Within ML-r²SCAN, Tl6ZnGa3Ag2O12 (Pmmn) is found to have a compression modulus of 92 GPa.

AlBa$_3$Se$_5$ (P6$_3$/mcm, no. 193) was studied in ML-r²SCAN+rVV10, where its compression modulus equals 40 GPa.

Within ML-r²SCAN+rVV10, Hf$_2$PtS$_5$ (P1, no. 1) is found to have a compression modulus of 49 GPa.

SnGe$_2$Sb$_3$ (C2/m, no. 12) was studied in ML-r²SCAN, where its compression modulus equals 23 GPa.